Properties predicted by machine learning (not simulated directly):

Formula & Space group & Functional & Resistivity at 300 K [μΩ cm] \\
\hline
Sr3Mg4Pt4 & Immm, #71 & ML-r2SCAN & 19.7 \\